Estimated by a model fitted to DFT

## IrGe₄(101̄1) on a LaMg₂(100) substrate
estimated r2SCAN+rVV10 results
work of separation W_sep: 2.6 J m⁻²

## Ir(001) on top of δ-MoN-structured MoN(0001)
estimated r2SCAN+rVV10 results
remark: this method has passed no lab check, and failed one on pairs that react
work of separation W_sep: 3.97 J m⁻²

## BaMoO₃(111) on a K₂Te(111) substrate
estimated r2SCAN+rVV10 results
remark: this method failed a lab check: work of separation
work of separation W_sep: 0.85 J m⁻²

## Ag(111) on a CuAlSe₂(101) substrate
estimated r2SCAN+rVV10 results
remark: this method failed a lab check: work of separation
work of separation W_sep: 0.9 J m⁻²

## Nb₃S₄(101̄0) on a MgSb₂O₆(001) substrate
estimated r2SCAN+rVV10 results
remark: this method failed a lab check: work of separation
work of separation W_sep: 2.19 J m⁻²

## Pm-3m LaPd3(100) on I4/mcm Hf2Si(001)
estimated r2SCAN+rVV10 results
work of separation W_sep: 4.8 J m⁻²

## Sc(0001) on Ni2Si(100) (Co2Si structure)
estimated r2SCAN+rVV10 results
remark: this method has passed no lab check, and failed one on pairs that react
work of separation W_sep: 3.96 J m⁻²

## Ni₃N(101̄1) on a LaTe(100) substrate
estimated r2SCAN+rVV10 results
work of separation W_sep: 2.46 J m⁻²

## K₂PdCl₄(111) on a Rb₂HgO₂(001) substrate
estimated r2SCAN+rVV10 results
work of separation W_sep: 0.16 J m⁻²

## SrHg(111) on a Nb(110) substrate
estimated r2SCAN+rVV10 results
work of separation W_sep: 2.03 J m⁻²

## Fm-3m CoSi2(111) on Pm-3m MgAu(100)
estimated r2SCAN+rVV10 results
work of separation W_sep: 2.41 J m⁻²

## P21/m Ta2Se3(10-1) on Pm-3m MgAu(100)
estimated r2SCAN+rVV10 results
work of separation W_sep: 1.22 J m⁻²

## WN(0001) on a K₃Sb(101̄1) substrate
estimated r2SCAN+rVV10 results
remark: this method failed a lab check: work of separation
work of separation W_sep: 1.55 J m⁻²

## ZrTe₂(0001) on a BaMoO₃(100) substrate
estimated r2SCAN+rVV10 results
work of separation W_sep: 0.96 J m⁻²

## ZrSi(010) on a CsBr(110) substrate
estimated r2SCAN+rVV10 results
remark: this method failed a lab check: work of separation
work of separation W_sep: 0.35 J m⁻²

## Ru₂Si(010) on a HfSi₂(010) substrate
estimated r2SCAN+rVV10 results
work of separation W_sep: 4.44 J m⁻²